Surrogate-model predictions

- zinc-blende ZnS, vacancy-mediated nitrogen diffusion on the sulfur sublattice, charge state +1: ML-predicted HSE migration barrier 1.99 eV